Estimates for ideal, clean interfaces

Crystal & Method & Remark & Work of separation [J/m²] \\
\hline
Re (0001) coating on BN (0001) (layered boron nitride structure) & surrogate r²SCAN+rVV10 & this method failed its lab check & 0.57 \\
MgB7 (010) deposited on LaInO3 (100) & surrogate r²SCAN+rVV10 & - & 2.86 \\
Cu (100) deposited on RbAlF4 (100) & surrogate r²SCAN+rVV10 & this method failed a lab check: work of separation & 0.36 \\
Ta4AlC3 (0001) deposited on Pd3Te2 (010) & surrogate r²SCAN+rVV10 & - & 3.29 \\
P3112 V6C5(0001) on Fm-3m Al(111) & surrogate r²SCAN+rVV10 & - & 4.1 \\
MgB2 (10-10) deposited on Pd2B (101) & surrogate r²SCAN+rVV10 & - & 3.12 \\
F-43m BeSe(110) on R-3 MgTiO3(0001) & surrogate r²SCAN+rVV10 & - & 0.45 \\
P-3m1 BaMg2P2(0001) on C2/c BiVO4(010) & surrogate r²SCAN+rVV10 & - & 1.23 \\
Pa (110) deposited on rhombohedral CuAlO2 (11-20) & surrogate r²SCAN+rVV10 & this method failed a lab check: work of separation & 2.37 \\
InGaP2 (001) [zincblende (100)] deposited on Cu2ZnSnS4 (100) & surrogate r²SCAN+rVV10 & - & 1.26 \\
Pt3Sn (111) coating on TiSi2 (111) (C49 structure) & surrogate r²SCAN+rVV10 & this method has passed no lab check, and failed one on pairs that react & 3 \\
GaSb (110) deposited on SrNb2O6 (010) & surrogate r²SCAN+rVV10 & - & 0.49 \\
Ir(001) on CoSi2(110) (fluorite structure) & surrogate r²SCAN+rVV10 & this method has passed no lab check, and failed one on pairs that react & 5.15 \\
ZnSe (111)A deposited on SrMg2As2 (0001) & surrogate r²SCAN+rVV10 & - & 0.73 \\
Ni(111) on W2B(101) (CuAl2 structure) & surrogate r²SCAN+rVV10 & this method has passed no lab check, and failed one on pairs that react & 5.01 \\
Mo3Ga (100) deposited on NbAs (001) & surrogate r²SCAN+rVV10 & - & 5.25 \\